# Values estimated by a neural network for known or invented materials

Ba6RhAs2 in Immm by ML-r²SCAN+rVV10 => largest principal plasma frequency 1.55 eV
ScAu5In6 in P312 by ML-r2SCAN => atomic volume 22.2 Å³ per atom
GaTa3 in C2 by ML-r2SCAN => resistivity–mean free path product (ρλ) 23.2 ×10⁻¹⁶ Ω m²
Li(110) on KBr(001) (rock salt structure) by ML-r²SCAN+rVV10 => film–substrate separation 3.02 angstrom
CdBe9Rb4Sb6P14 in P2/c by ML-HSE06 => predicted min. direct gap (incl. SOC) 1.18 eV
ReC12As3P12F32 in P1 by ML-r2SCAN => energy by which FM order is favored over the best competing order 0 meV per magnetic atom
Co6As3SeS2 in C2/m by ML-r2SCAN => imaginary part of the interband dielectric function at 1.25 eV 28.6
Ba7Pd4As6 in Im-3m by ML-r2SCAN => density 6.18 g cm⁻³
Zn3AuSr3 in I4/mmm by ML-r2SCAN => cohesive energy 2.24 eV per atom
Si6Mo5W10 in P212121 by ML-r2SCAN => atomic volume 14.7 Å³ per atom
Cu2RhAg in Cmmm by ML-r2SCAN (remark: probably metallic, and in good metals electrons carry most of the heat) => minimum lattice thermal conductivity κ_min 0.92 W/m-K
Ta2Ti4Si3C3 in C2/c by ML-r2SCAN => mean imaginary dielectric constant ε₂ due to interband transitions at wavelengths of 800 to 2500 nm 30.3
Na2CoSe2 in Ibam by ML-r2SCAN => energy of the next same-spin conduction band above the lowest conduction band 0.01 eV
S17H15ClO in P-1 by ML-r²SCAN+rVV10 shifted to the HSE06 gap => absorption threshold for vertical transitions at α = 10 μm⁻¹ 4.10 eV
TaScCa2O6 in P4mm by ML-r²SCAN shifted to the HSE06 gap => predicted onset energy in excess of the band gap Eg 0.784 eV
SnFeV7Al12Ca3 in P4/mmm by ML-r2SCAN => imaginary part of the interband dielectric function at 2 eV 22.1